Learned estimates of DFT results for real and hypothetical materials.

ML-r2SCAN run on C8Hf7Zn8 in F-43m, Vac_{C} (q = 0), C-rich finished: formation energy = 1.35 eV
ML-r2SCAN run on CaRhSn2 in Cmcm, Vac_{Ca} (q = 0), Ca-rich finished: formation energy = 2.53 eV
ML-r2SCAN run on Ba3O8Zr3 in Cmmm, Vac_{O} (q = 0), O-rich finished: formation energy = 6.73 eV
ML-r2SCAN run on NaLiSn2N2 in Pmc21, neutral N vacancy, N-rich finished: formation energy = 1.62 eV
ML-r2SCAN run on KO7Sn3 in R-3, Vac_{O} (q = 0), O-rich finished: formation energy = -0.07 eV
ML-r2SCAN run on AcNi2Pt3 in P6/mmm, Vac_{Ni} (q = 0), Ni-rich finished: formation energy = 0.63 eV
ML-r2SCAN run on Li2SrCdAs2 in P-3m1, neutral As vacancy, As-rich finished: formation energy = 3.34 eV
ML-r2SCAN run on As4GaSm3 in P-43m, Vac_{Sm} (q = 0), Sm-rich finished: formation energy = 5.83 eV
ML-r2SCAN run on Pd2PtRh in Cmcm, Vac_{Pt} (q = 0), Pt-rich finished: formation energy = 1.31 eV
ML-r2SCAN run on Li2Rh in I4/mcm, Vac_{Rh} (q = 0), Rh-rich finished: formation energy = 0.93 eV
ML-r2SCAN+rVV10 run on CdMg2SnTe4 in I-42m, Vac_{Sn} (q = 0), Sn-rich finished: formation energy = 0.67 eV
ML-r2SCAN run on Ni3In2Te2 in R-3m, neutral In vacancy, In-rich finished: formation energy = 1.58 eV
ML-r2SCAN run on CsN2Nb in Pbca, Vac_{N} (q = 0), N-rich finished: formation energy = 3.65 eV
ML-r2SCAN+U run on Ba6Co3Mn6O29Pb6 in P1, Vac_{Pb} (q = 0), Pb-rich finished: formation energy = 3.47 eV
ML-r2SCAN run on Sr4MnP7Rh16 in P-6, neutral Rh vacancy, Rh-rich finished: formation energy = 0.62 eV
ML-r2SCAN run on AgSc6Te2 in P-62m, Vac_{Sc} (q = 0), Sc-rich finished: formation energy = 1.27 eV